Machine-learning estimates for materials that may not exist:

When BaFe2SiC (space group Cmcm) is calculated with ML-r²SCAN, the density ρ is 5.65 g/cm³.

When Sc4Pt2Sn (space group P6_3/mmc, #194) is calculated with ML-r²SCAN, the density ρ is 7.96 g/cm³.

When Nb8Bi4N9O3 (space group Pc, #7) is calculated with ML-r²SCAN, the density ρ is 8.34 g/cm³.

We ran ML-r²SCAN on Ti3Be3N5 (space group Amm2) and found that its density ρ is 4.30 g/cm³.

When C2H7CeO8S (space group P-1, #2) is calculated with ML-r2SCAN+rVV10, the density ρ is 2.96 g/cm³.

When KPuH2Br8 (space group P-1, #2) is calculated with ML-r2SCAN+rVV10, the density ρ is 4.15 g/cm³.

We ran ML-r²SCAN on ScPd12Zn3 (space group I422) and found that its density ρ is 10.6 g/cm³.

When YHS (space group P-6m2, #187) is calculated with ML-r²SCAN, the density ρ is 4.47 g/cm³.